Estimated by a model fitted to DFT

When TbHg (111) covered by NdCd (111) is calculated with ML-estimated r2SCAN+rVV10, the interfacial work of separation is 2.89 J m⁻².
When Ca (100) covered by ScPt3 (110) is calculated with ML-estimated r2SCAN+rVV10, the interfacial work of separation is 3.76 J m⁻².
When KBr (100) covered by Mg2Ge (110) is calculated with ML-estimated r2SCAN+rVV10, the interfacial work of separation is 0.3 J m⁻².
We ran ML-estimated r2SCAN+rVV10 on BiFeO3 (11-20) covered by Zr5Si3 (10-10) (remark: this method failed a lab check: work of separation) and found that its interfacial work of separation is 4.74 J m⁻².
We ran ML-estimated r2SCAN+rVV10 on R-3m HgIn(01-12) on Im-3m Li(100) and found that its interfacial work of separation is 1.66 J m⁻².
We ran ML-estimated r2SCAN+rVV10 on SnS2 (0001) covered by SrIn2P2 (0001) and found that its interfacial work of separation is 0.75 J m⁻².
When GaAs (110) covered by Ta (110) is calculated with ML-estimated r2SCAN+rVV10 (remark: this method failed a lab check: work of separation), the interfacial work of separation is 2.62 J m⁻².
We ran ML-estimated r2SCAN+rVV10 on P21/m Ta2Se3(10-1) on Pbca HfO2(001) (remark: this method failed a lab check: work of separation) and found that its interfacial work of separation is 0.45 J m⁻².
We ran ML-estimated r2SCAN+rVV10 on BaNb4O6 (001) covered by Na (110) and found that its interfacial work of separation is 1.17 J m⁻².
When Zr2Si (101) covered by MoP (0001) is calculated with ML-estimated r2SCAN+rVV10, the interfacial work of separation is 4.1 J m⁻².
When Nb2GaC (0001) covered by W2C (010) is calculated with ML-estimated r2SCAN+rVV10, the interfacial work of separation is 5.37 J m⁻².
We ran ML-estimated r2SCAN+rVV10 on InGaAs2 (112) [zincblende (110)] covered by V8N (100) (remark: this method failed a lab check: work of separation) and found that its interfacial work of separation is 3.17 J m⁻².
We ran ML-estimated r2SCAN+rVV10 on Ba3SiO5 (001) covered by Fe2B (001) (remark: this method failed a lab check: work of separation) and found that its interfacial work of separation is 1.4 J m⁻².
When rhombohedral BaTiO3 (11-20) covered by Mo3Si (110) is calculated with ML-estimated r2SCAN+rVV10 (remark: this method failed a lab check: work of separation), the interfacial work of separation is 1.9 J m⁻².
When InSbS3 (001) covered by Au (100) is calculated with ML-estimated r2SCAN+rVV10 (remark: this method failed a lab check: work of separation), the interfacial work of separation is 0.66 J m⁻².
We ran ML-estimated r2SCAN+rVV10 on InOF (011) covered by monoclinic MoTe2 (001) (remark: this method failed a lab check: work of separation) and found that its interfacial work of separation is 0.41 J m⁻².
When I4/mcm TiSb2(101) on Cmc21 SrBi2Ta2O9(100) is calculated with ML-estimated r2SCAN+rVV10 (remark: this method failed a lab check: work of separation), the interfacial work of separation is 1.6 J m⁻².
We ran ML-estimated r2SCAN+rVV10 on AgGaSe2 (101) covered by Hf2Te (100) (remark: this method failed a lab check: work of separation) and found that its interfacial work of separation is 1.26 J m⁻².
When P6/mmm SrPd5(0001) on Im-3m Ta(110) is calculated with ML-estimated r2SCAN+rVV10, the interfacial work of separation is 5.15 J m⁻².
When Hf5Si3 (10-10) covered by Bi (01-12) is calculated with ML-estimated r2SCAN+rVV10, the interfacial work of separation is 2.41 J m⁻².
When NiS (11-20) covered by YGa2 (10-11) is calculated with ML-estimated r2SCAN+rVV10, the interfacial work of separation is 2.1 J m⁻².
When CaTi2O4 (010) covered by MoGe2 (001) is calculated with ML-estimated r2SCAN+rVV10, the interfacial work of separation is 2.23 J m⁻².
When Cmcm FeAl6(100) on P4/mbm Hf3Ge2(110) is calculated with ML-estimated r2SCAN+rVV10, the interfacial work of separation is 3.27 J m⁻².
We ran ML-estimated r2SCAN+rVV10 on Al5C3N (0001) covered by TbAs (100) (remark: this method failed a lab check: work of separation) and found that its interfacial work of separation is 0.73 J m⁻².
When Sr2ZnN2 (001) covered by NaMgAs (101) is calculated with ML-estimated r2SCAN+rVV10, the interfacial work of separation is 1.11 J m⁻².
When ZnP2 (001) covered by Cs2ZrCl6 (100) is calculated with ML-estimated r2SCAN+rVV10, the interfacial work of separation is 0.21 J m⁻².
We ran ML-estimated r2SCAN+rVV10 on YAlO3 (110) covered by LaZn5 (0001) (remark: this method failed a lab check: work of separation) and found that its interfacial work of separation is 1.35 J m⁻².
When NbRh3 (111) covered by Pt (110) is calculated with ML-estimated r2SCAN+rVV10, the interfacial work of separation is 4.39 J m⁻².
We ran ML-estimated r2SCAN+rVV10 on ZnF2 (101) covered by rhombohedral GeTe (11-20) and found that its interfacial work of separation is 0.4 J m⁻².
When BaSiO3 (001) covered by TlF (001) is calculated with ML-estimated r2SCAN+rVV10, the interfacial work of separation is 0.5 J m⁻².
We ran ML-estimated r2SCAN+rVV10 on Cu2ZnSiTe4 (001) covered by MoB (001) (remark: this method failed a lab check: work of separation) and found that its interfacial work of separation is 1.49 J m⁻².
When CuAu (001) covered by Ti (0001) is calculated with ML-estimated r2SCAN+rVV10, the interfacial work of separation is 4.05 J m⁻².